trigonal LaTm(PO4)2 (P-3m1) was studied in ML-r2SCAN shifted to the HSE06 gap, where its Δn at 589 nm equals 0.037. monoclinic KMnSe2 (C2/c) was studied in ML-r2SCAN+rVV10 shifted to the HSE06 gap, where its Δn at 589 nm equals 0.89. Within ML-r2SCAN shifted to the HSE06 gap, monoclinic NpO(PtO4) (C2/c) is found to have a Δn at 589 nm of 0.86. monoclinic MgNiMn3O8 (C2/m) was studied in ML-r2SCAN+U shifted to the HSE06 gap, where its Δn at 589 nm equals 0.29. Within ML-r2SCAN shifted to the HSE06 gap, Ag2MnGeS4 (Pmn21) is found to have a Δn at 589 nm of 0.123. Within ML-r2SCAN shifted to the HSE06 gap, orthorhombic PbNiPa2O8 (Cmmm) is found to have a Δn at 589 nm of 0.216. Within ML-r2SCAN+rVV10 shifted to the HSE06 gap, orthorhombic lead lutetium tantalate (Pnma) is found to have a Δn at 589 nm of 0.030. Within ML-r2SCAN shifted to the HSE06 gap, orthorhombic AgRhGeSe4 (Imma) is found to have a Δn at 589 nm of 0.28. Within ML-r2SCAN shifted to the HSE06 gap, rhombohedral Ba7Ti2Ta4O21 (R-3m) is found to have a Δn at 589 nm of 0.081. Within ML-r2SCAN shifted to the HSE06 gap with spin–orbit coupling, orthorhombic sodium octahydridotriborate (Pmn2_1) is found to have a Δn at 589 nm of 0.056. Within ML-r2SCAN+U shifted to the HSE06 gap, monoclinic NbV3O9 (Cc) is found to have a Δn at 589 nm of 0.25. monoclinic CsKZnCl4 (P2_1/m) was studied in ML-r2SCAN+rVV10 shifted to the HSE06 gap, where its Δn at 589 nm equals 0.0159.